Machine-learning estimates, not calculations

formula & symmetry & system & functional & migration barrier [eV] \\
\hline
wurtzite AlN & P6_3mc & tantalum interstitial migration, +5 charge state & ML-predicted HSE06 hybrid DFT & 2.25 \\